Surrogate-model predictions

According to ML-estimated r2SCAN+rVV10, P-6m2 TaN(10-10) on I41md NbP(103) has a W_sep of 1.3 J/m^2.